Machine-learning estimates, not calculations

polar orthorhombic HfO2 (Pca21), Ti_Hf-W_Hf complex by ML-HSE06 => binding energy associated with Ti_Hf(-1) + W_Hf(-3) → Ti_Hf–W_Hf(-4) -0.12 eV